Calculated results with some random noise added

compound; system; method; (0/+) donor level below the conduction band [eV]
monoclinic gallium oxide; pair made of Zr incorporated on the Ga sublattice and an O monovacancy; approximate HSE06 hybrid DFT; 0.42